| Crystal | Space group | Theory | Shear modulus [GPa] |
|---|---|---|---|
| Zr2N2Po | P-3m1 | ML-r2SCAN+rVV10 | 65 |
| Tl4F | R-3m | ML-DFT-r2SCAN | 6.8 |